Q: What does ML-r2SCAN give for Hf3ZrAl2Ga6 (Pm)?
A: The estimated band gap is 0.00 eV.

Task: estimate the ML model of a dielectric-dependent hybrid+SOC result for a Pb₀.₅Sr₀.₅HfO₃/BaSn₀.₅Zr₀.₅O₃ heterostructure, (001) orientation, at the in-plane lattice constant of YInO₃ (remark: this method failed a lab check).
Answer: electron barrier from the first layer into the second 1.32 eV

Task: estimate the ML-r2SCAN+rVV10 result for amorphous Y71Zr18Si6Al5 oxide (remark: a learned potential made the glass).
Answer: Young's modulus 117 GPa

Task: estimate the ML-r2SCAN+rVV10 with HSE06 band edges result for F-43m GaSb(111)A on I41/a BaWO4(101).
Answer: valence offset (film less substrate) 4.61 eV

Q: What does ML-r2SCAN give for amorphous SiO2/HfO2 with an oxide layer of 50% Be and 50% W, at 3.6×10¹⁴ cations/cm² (remark: a learned potential made the glass; this method failed a lab check; the HfO2 is largely crystalline)?
A: The threshold shift is 0.010 V.

Task: estimate the ML-r2SCAN+rVV10 result for Er(0001) on top of Ag₂MoO₄(110) (remark: this method failed a lab check).
Answer: work of separation 4.68 J/m²

Q: What does ML-r2SCAN+rVV10 with HSE06 band edges give for the TiO₂(101) (rutile type)/Pt(111) interface?
A: The electron barrier is 0.93 eV.

Task: estimate the ML-r2SCAN result for silicon strontium zinc oxide glass (Sr/(Si+Sr+Zn) = 0.23, Zn/(Si+Sr+Zn) = 0.15) (remark: a learned potential made the glass).
Answer: static dielectric constant 7.30

Task: estimate the ML-r2SCAN result for C₂H₆N₈O₃ (P1̄).
Answer: mean lattice thermal conductivity with one isotope of each element at 300 K by the Boltzmann equation in r2SCAN 2.05 W/(m K)

Task: estimate the ML-r2SCAN+rVV10 result for the (001) surface of Na₂Ca₃Br₈ (C2/m).
Answer: ionization potential 7.44 eV

Task: estimate the ML-r2SCAN+U result for lithium indate (LiInO₂) (P2₁/c) (remark: without LO-TO splitting).
Answer: highest zone-center phonon 621 cm-1

Task: estimate the ML-r2SCAN+U result for Ba₂Mg₂FeF₁₀ (P4/mbm).
Answer: electron effective mass 22.8 m_e